Machine-learning estimates, not calculations

Task: estimate the ML-r2SCAN+rVV10 result for Ni(001) on ZrO2(111) (baddeleyite structure) (remark: this method failed a lab check: a work of adhesion's change between two substrates).
Answer: work of separation 1.6 J/m²

Q: What does ML-r2SCAN+rVV10 give for RhSi(110) [P213] deposited on La2SiO5(010) [P21/c] (remark: this method failed a lab check: work of separation)?
A: The work of separation is 1 J/m².

Q: What does ML-r2SCAN+rVV10 give for the Mo-terminated CuAl2-type Mo2B(001)–V(110) interface (remark: this method has passed no lab check, and failed one on pairs that react)?
A: The work of separation is 5.6 J/m².

Q: What does ML-r2SCAN+rVV10 give for ErMg(100) [Pm-3m] deposited on CaGeN2(100) [I-42d] (remark: this method failed a lab check: work of separation)?
A: The work of separation is 3.1 J/m².

Q: What does ML-r2SCAN+rVV10 give for the HfO2(100) (polar orthorhombic hafnia type)–CuAu(101) interface (remark: this method failed a lab check: a work of adhesion's change between two substrates)?
A: The work of separation is 0.9 J/m².

Task: estimate the ML-r2SCAN+rVV10 result for P63/mmc MnAs(10-10) on Im-3m Nb(110).
Answer: work of separation 2.9 J/m²

Q: What does ML-r2SCAN+rVV10 give for the Si-terminated X1 oxyorthosilicate-type La2SiO5(010)–V(110) interface (remark: this method failed a lab check: a work of adhesion's change between two substrates)?
A: The work of separation is 1.6 J/m².

Q: What does ML-r2SCAN+rVV10 give for Ni3Se2(01-12) [R32] deposited on Mn2Au(110) [I4/mmm]?
A: The work of separation is 1.7 J/m².

Q: What does ML-r2SCAN+rVV10 give for KNbO3(100) [Amm2] deposited on BaHCl(001) [P4/nmm]?
A: The work of separation is 0.2 J/m².

Task: estimate the ML-r2SCAN+rVV10 result for Ag3AsS4(110) [Pmn21] deposited on CsPbF3(100) [Pm-3m].
Answer: work of separation 0.4 J/m²

Q: What does ML-r2SCAN+rVV10 give for TaRu(110) [P4/mmm] deposited on AlInN2(110) [Pmc21] [wurtzite (10-10)] (remark: this method failed a lab check: work of separation)?
A: The work of separation is 3.1 J/m².

Q: What does ML-r2SCAN+rVV10 give for Y3TaO7(100) [C2221] deposited on CaCl2(010) [Pnnm]?
A: The work of separation is 0.7 J/m².

Task: estimate the ML-r2SCAN+rVV10 result for Zr3Al3C5(0001) [P63/mmc] deposited on Li(111) [Im-3m].
Answer: work of separation 1.5 J/m²

Q: What does ML-r2SCAN+rVV10 give for Ti3AlN(110) [Pm-3m] deposited on Ac(110) [Fm-3m]?
A: The work of separation is 2.7 J/m².

Q: What does ML-r2SCAN+rVV10 give for PtGe2(110) [Pnnm] deposited on RuAl(110) [Pm-3m]?
A: The work of separation is 3.1 J/m².

Q: What does ML-r2SCAN+rVV10 give for VH2(110) [Fm-3m] deposited on Al2O3(01-12) [R-3c] (remark: this method failed a lab check: work of separation)?
A: The work of separation is 1.4 J/m².

Q: What does ML-r2SCAN+rVV10 give for P63/mcm Hf5Si3(0001) on Pm-3m ZrIr3(100)?
A: The work of separation is 5.3 J/m².

Q: What does ML-r2SCAN+rVV10 give for MoTe2(001) [P21/m] deposited on Hf2S(10-12) [P63/mmc]?
A: The work of separation is 1.8 J/m².

Q: What does ML-r2SCAN+rVV10 give for TaAs2(20-1) [C2/m] deposited on Ca(111) [Fm-3m]?
A: The work of separation is 2.4 J/m².

Task: estimate the ML-r2SCAN+rVV10 result for Fe(100) [Im-3m] deposited on ZrO2(110) [Pca21] (remark: this method failed a lab check: work of separation).
Answer: work of separation 1.7 J/m²

Task: estimate the ML-r2SCAN+rVV10 result for P-421c Pd4S(100) on P42/mnm CrO2(100).
Answer: work of separation 1.5 J/m²

Task: estimate the ML-r2SCAN+rVV10 result for the α-MoB-type WB(110)–Os(0001) interface (remark: this method has passed no lab check, and failed one on pairs that react).
Answer: work of separation 4.7 J/m²

Task: estimate the ML-r2SCAN+rVV10 result for Rh(100) [Fm-3m] deposited on Li(111) [Im-3m].
Answer: work of separation 3.4 J/m²

Task: estimate the ML-r2SCAN+rVV10 result for CoSn(20-21) [P6/mmm] deposited on V(110) [Im-3m].
Answer: work of separation 4 J/m²

Task: estimate the ML-r2SCAN+rVV10 result for WB2(0001) [P63/mmc] deposited on Cu3Al(001) [Pmmn].
Answer: work of separation 4.3 J/m²

Q: What does ML-r2SCAN+rVV10 give for MoN(11-20) [P63mc] deposited on YOF(0001) [R-3m] (remark: this method failed a lab check: work of separation)?
A: The work of separation is 0.7 J/m².

Q: What does ML-r2SCAN+rVV10 give for Pd5B2(100) [C2/c] deposited on Si(110) [Fd-3m] (remark: this method failed a lab check: work of separation)?
A: The work of separation is 3.1 J/m².

Task: estimate the ML-r2SCAN+rVV10 result for Nb2GaC(0001) [P63/mmc] deposited on TaC(100) [Fm-3m].
Answer: work of separation 3.9 J/m²

Q: What does ML-r2SCAN+rVV10 give for the Mg-terminated cubic perovskite-type KMgF3(001)–AgMg(110) interface (remark: this method failed a lab check: a work of adhesion's change between two substrates)?
A: The work of separation is 0.6 J/m².

Task: estimate the ML-r2SCAN+rVV10 result for Na(100) [Im-3m] deposited on TaNi2(112) [I4/mmm].
Answer: work of separation 1.3 J/m²

Task: estimate the ML-r2SCAN+rVV10 result for Fm-3m SnTe(100) on Fm-3m LiF(100).
Answer: work of separation 0.2 J/m²

Q: What does ML-r2SCAN+rVV10 give for HgCdTe2(001) [P-4m2] [zincblende (100)] deposited on RbCl(100) [Fm-3m]?
A: The work of separation is 0.3 J/m².